A fitted model's guesses for possibly hypothetical materials (not calculations).

ML-hybrid DFT (HSE06) run on AgRb2H2I in C2/m, #12 finished: estimated energy gap = 3.67 eV
ML-hybrid DFT (HSE06) run on CaBa5Te6 in C2/m, #12 finished: estimated energy gap = 2.25 eV
ML-hybrid DFT (HSE06) run on CrAuGeS3 in Cmcm, #63 finished: estimated energy gap = 1.02 eV
ML-hybrid DFT (HSE06) run on InLaLi2Se4 in Fmmm, #69 finished: estimated energy gap = 1.72 eV
ML-DD-r2SCANH with spin-orbit coupling run on BiAgP2Se6 in R-3 finished: estimated energy gap = 1.90 eV
ML-GW (G0W0 from r2SCAN) run on Ac3AsS3 in Fddd, #70 finished: estimated energy gap = 1.76 eV
ML-G0W0 with spin-orbit coupling run on Zn4Tl2Mg2TeS8 in C2/c, #15 finished: estimated energy gap = 1.81 eV
ML-hybrid DFT (HSE06) run on Al8Cr3Te16 in P-3m1 finished: estimated energy gap = 0.03 eV
ML-hybrid DFT (HSE06) run on Ba4Ir3O10 in I4/mmm finished: estimated energy gap = 0.00 eV
ML-GW (G0W0 from HSE06) run on Tl2Cd8Pd4Se10S5 in Pmmm finished: estimated energy gap = 1.10 eV
ML-hybrid DFT (HSE06) run on HfAs2O7 in C2/c, #15 finished: estimated energy gap = 5.97 eV
ML-hybrid DFT (HSE06) run on C12H16Cs2N12O16Be in C2/m, #12 finished: estimated energy gap = 6.17 eV
ML-hybrid DFT (HSE06) run on InPo7SbS18 in Cm finished: estimated energy gap = 1.41 eV
ML-hybrid DFT (HSE06) run on GaSb3(SO4)6 in R3 finished: estimated energy gap = 4.55 eV
ML-hybrid DFT (HSE06) run on ULiRbSe3 in Cmcm, #63 finished: estimated energy gap = 2.34 eV
ML-HSE06 with spin-orbit coupling run on La4GeAs2 in I-42d finished: estimated energy gap = 0.00 eV
ML-hybrid DFT (HSE06) run on HgPbTeO6 in P321, #150 finished: estimated energy gap = 1.17 eV
ML-hybrid DFT (HSE06) run on AlPbIO6 in P312, #149 finished: estimated energy gap = 3.40 eV
ML-hybrid DFT (HSE06) run on Cs3K3Si2NiO8 in P1, #1 finished: estimated energy gap = 4.16 eV
ML-G0W0 with spin-orbit coupling run on Zn2CdTe3 in Cc, #9 finished: estimated energy gap = 2.00 eV
ML-hybrid DFT (HSE06) run on Li3NiCO7P in P-1, #2 finished: estimated energy gap = 5.59 eV
ML-hybrid DFT (HSE06) run on Y4Te3 in I-43d finished: estimated energy gap = 0.00 eV
ML-hybrid DFT (HSE06) run on Zn2ScGe2 in Cmcm, #63 finished: estimated energy gap = 0.00 eV
ML-hybrid DFT (HSE06) run on Tb2TeSe2 in Pnma, #62 (remark: 4f levels left out) finished: estimated energy gap = 0.62 eV
ML-hybrid DFT (HSE06) run on GdNaBr4 in P2/m, #10 finished: estimated energy gap = 4.50 eV
ML-hybrid DFT (HSE06) run on Na2InGaTe4 in Iba2 finished: estimated energy gap = 1.65 eV
ML-HSE06+D3 run on Zn2YbAs2 in P-3m1, #164 finished: estimated energy gap = 0.59 eV
ML-hybrid DFT (HSE06) run on K3Mn2US6 in C2/m finished: estimated energy gap = 2.31 eV
ML-hybrid DFT (HSE06) run on Y9Ho3In5B15O48 in Pmna (remark: 4f levels left out) finished: estimated energy gap = 5.72 eV
ML-hybrid DFT (HSE06) run on Be4ON2 in R3m finished: estimated energy gap = 5.63 eV
ML-hybrid DFT (HSE06) run on Bi3MgZn2Br8 in P-1 finished: estimated energy gap = 1.53 eV
ML-HSEsol run on LiPaUO6 in P-1 finished: estimated energy gap = 3.75 eV